Neural-network predictions for known or invented materials (not first-principles results).

Compound, Space group, Theory, Result
KHfSi16C16 (11-20) surface, P3m1, ML-DFT-r2SCAN, ionization potential (IP) 4.47 eV
TaGaFe9W, R-3m, ML-DFT-r2SCAN, formation energy 0.03 eV per atom